Machine-learning estimates, not calculations

HfO2, diffusing Ru interstitials carrying total charge 0, polar orthorhombic by ML-predicted r2SCAN -> kinetic barrier to long-range diffusion 1.97 eV
litharge-type SnO, interstitial C next to interstitial Co by surrogate HSE06 -> binding energy, neutral complex from neutral partners 0.7 eV
cubic diamond (C), Be occupying one C site directly beside an interstitial Cl atom by ML-estimated HSE06 -> complex binding energy with E_F at the valence band's top 4.31 eV
bixbyite Sc2O3, vacant Sc site paired with a Cr_i interstitial by estimated HSE06 (remark: shallow levels aren't counted) -> thermodynamic -2/-3 level above the valence band 5.4 eV
β-Ga2O3, nearest-neighbor pair of Mo at a Ga site and substitutional Fe on the Ga sublattice by ML-HSE06 -> defect-pair binding energy for Fe_Ga(0) + Mo_Ga(+3) → Fe_Ga–Mo_Ga(+3) -0.03 eV
bixbyite In2O3, Al_In substitutional defect as a nearest neighbour of one Fe atom in place of a host In atom by ML-predicted HSE06 (remark: shallow levels aren't counted) -> energy of the +2/+1 transition above the valence band top 0.27 eV
θ-Al2O3, substitutional hafnium on the aluminum sublattice next to a Li_i interstitial by ML-HSE06 -> binding energy (positive if they attract) (Hf_Al(-1) + Li_i(+1) → Hf_Al–Li_i(0)) 1.18 eV
TiO2 in I41/amd, Pd interstitial, q = 0, anatase by ML-estimated r2SCAN -> energy barrier for diffusion (excluding formation) 0.92 eV